At the ML-r²SCANh, of the electrons alone, at long wavelengths level, TiPoSe2O2 [P21212] shows a refractive index n of 3.33.
According to ML-DFT-r2SCAN, HoTa4W2 [Ama2] has a 700–1350 nm absorption cross section per volume of a sphere in water in the small-particle limit of 3.98 μm²/μm³.
According to ML-r²SCAN with HSE06 band edges, antisite phosphorus on the germanium sublattice in Cd2Ge2AsP3 [C2] (growth conditions giving the lowest defect formation energy) (remark: further charges may be stable) has an energy of formation for net charge +1 with the electron chemical potential at the VBM of 0.18 eV.
According to ML-r²SCAN+rVV10, a rhombohedral CuRhO2(01-12)/cubic CaF2(110) stack has an interface dipole of 1.44 eV.